Machine-learning estimates, not calculations

At the ML-HSE06 level, Ba on Si's site next to S on O's site in ZrSiO4 (I41/amd) shows an E_bind for (Ba_Si–S_O)[2+] from Ba_Si[0] + S_O[2+] (> 0 is attractive) of 3.74 eV.
At the estimated HSE06 level, O-site S next to Hf-site Ni in baddeleyite-type HfO2 shows an E_bind for neutral defects (> 0 is attractive) of 3.53 eV.
At the estimated HSE06 level, a Zr vacancy next to a Zr vacancy in monoclinic ZrO2 (P21/c, No. 14) shows an E_bind for (V_Zr–V_Zr)[3−] from V_Zr[2−] + V_Zr[−] (> 0 is attractive) of 1.4 eV.
According to ML-predicted HSE06, Si-site Sb next to Hf-site In in HfSiO4 (I41/amd, No. 141) has an E_bind for neutral defects (> 0 is attractive) of 5.46 eV.
At the ML-estimated HSE06 level, Mo on Sc's site next to a vacancy of O in cubic Sc2O3 (Ia-3) shows an E_bind for (Mo_Sc–V_O)[2−] from Mo_Sc[−] + V_O[−] (> 0 is attractive) of 1.6 eV.
According to ML-predicted HSE06, interstitial H next to a Si vacancy in sinoite (Si2N2O) has an E_bind for (V_Si–H_i)[−] from V_Si[2−] + H_i[+] (> 0 is attractive) of 3.95 eV.
According to ML-estimated HSE06, Al-site Mg next to Al-site Cu in theta-Al2O3 (C2/m, No. 12) has an E_bind for (Cu_Al–Mg_Al)[2−] from Cu_Al[−] + Mg_Al[−] (> 0 is attractive) of -0.33 eV.
At the ML-predicted HSE06 level, N-site Se next to Al-site Hf in AlN shows an E_bind for (Hf_Al–Se_N)[+] from Hf_Al[0] + Se_N[+] (> 0 is attractive) of 0.42 eV.
At the surrogate HSE06 level, an Al vacancy next to Al-site Li in rhombohedral LaAlO3 (R-3c, No. 167) shows an E_bind for (Li_Al–V_Al)[−] from Li_Al[−] + V_Al[0] (> 0 is attractive) of 0.87 eV.
At the ML-estimated HSE06 level, S on Si's site next to interstitial F in diamond cubic Si (Fd-3m) shows an E_bind for neutral defects (> 0 is attractive) of 1.86 eV.
At the ML-predicted HSE06 level, Ca on In's site next to a vacancy of In in zinc-blende InP (F-43m) shows an E_bind for (Ca_In–V_In)[−] from Ca_In[−] + V_In[0] (> 0 is attractive) of 0.52 eV.
At the ML-predicted HSE06 level, a Hf vacancy next to Hf-site W in HfZrO4 (Pc, No. 7) (ordered mixed crystal) shows an E_bind for (W_Hf–V_Hf)[2−] from W_Hf[2+] + V_Hf[4−] (> 0 is attractive) of 1.86 eV.
According to ML-estimated HSE06, Ga-site Sn next to As-site Se in GaAs has an E_bind for (Se_As–Sn_Ga)[0] from Se_As[+] + Sn_Ga[+] + 2 e⁻ (> 0 is attractive) of 0.16 eV.
According to estimated HSE06, Ga-site Fe next to O-site C in β-Ga2O3 (C2/m, No. 12) has an E_bind for (C_O–Fe_Ga)[−] from C_O[−] + Fe_Ga[0] (> 0 is attractive) of 0.12 eV.
At the ML-estimated HSE06 level, Si-site Sb next to Ge-site Bi in zinc-blende SiGe (ordered mixed crystal) shows an E_bind for E_F = E_v + E_g/2 (> 0 is attractive) of -0.43 eV.
At the estimated HSE06 level, interstitial O next to interstitial Li in Ge shows an E_bind for (Li_i–O_i)[+] from Li_i[+] + O_i[0] (> 0 is attractive) of 0.38 eV.